ML estimates for known or invented materials

Compound; Space group; System; Method; Remark; Result
Ba(110) on SrHfO3(001) (orthorhombic perovskite structure); -; -; ML-r²SCAN+rVV10 with HSE06 band edges; -; electron barrier 0.85 eV
melt-quenched amorphous Sr₀.₆₇Te₀.₃₃Ox; -; -; ML-HSE06 hybrid DFT; a learned potential made the glass; predicted gap with tail states 3.81 eV
cubic ZnS(110)/CaS(100) interface; -; -; ML-r²SCAN+rVV10 with HSE06 band edges; -; valence offset (film less substrate) 0.00 eV
ZnNiTeO5; R3; -; ML-r²SCAN+U; -; predicted band gap 1.92 eV
Ag3(HCrO4)(CrO4); P1; -; ML-r2SCAN meta-GGA; -; bulk modulus 48.0 GPa
TaNb₆Mo; Cmmm; -; ML-r2SCAN meta-GGA; -; shear modulus 34.2 GPa
ZrTe(101̄0)/SnSe(100) (Pnma) interface; -; -; ML-r²SCAN+rVV10 with HSE06 band edges; this method failed a lab check; electron barrier 0.83 eV
dioxovanadium(V) chloride; Cc; (010) slab; ML-r²SCAN+rVV10; -; ionization energy 8.29 eV